The numbers that follow are not calculations or measurements: all are machine-learned estimates of what the specified method would give. Some random noise has been added.

In the estimated r²SCAN+rVV10 description of Cu(111)/TiSi-terminated Ti$_5$Si$_3$(0001) with 4.2 atoms of sulfur per square nanometre between film and substrate (remark: this method has passed no lab check, and failed one on pairs that react), the relaxed work of separation (cost per unit area of detaching the film, with the impurity on the more favourable face) is 1.7 J m-2.
For Ni(111) on WO$_3$(010) with oxygen at 0.71 monolayer coverage between them (remark: not checked against measurements), the relaxed separation work expected from estimated r2SCAN is about 0.13 J m-2.
The film-substrate work of separation (including relaxation, with the impurity remaining on the surface where it is more stable) for an overlayer of Bi(0001) on HfSi$_2$(111) with hydrogen at an areal density of 9.6 nm^-2 at the buried interface (remark: not checked against measurements), according to estimated r2SCAN, is 0.26 J m-2.
For a film of TiN(001) on RuSi(110) with chlorine at a dose of 3.7e14 cm^-2 at the interface (remark: not checked against measurements), the relaxed separation work at the estimated r2SCAN level of theory is 0.10 J m-2.
Estimated r²SCAN+rVV10 work of separation after relaxation for Sb(0001) on Nb-terminated NbB$_2$(0001) with fluorine at a dose of 1.3e15 cm^-2 between them (remark: this method has passed no lab check, and failed one on pairs that react): 0.2 J m-2.
Our estimated r²SCAN+rVV10 estimate of the relaxed separation work (lower of the values for leaving the impurity on the film or on the substrate) for an overlayer of Au(111) on NbC(110) with 1.2e15 fluorine atoms per square centimetre at the buried interface (remark: this method has passed no lab check, and failed one on pairs that react) is 0.5 J m-2.
